ML-r2SCAN+rVV10 gives orthorhombic ordered RbNbSn0.5Ge0.5S5 (space group No. 26) a cohesive energy of 4.4 eV per atom.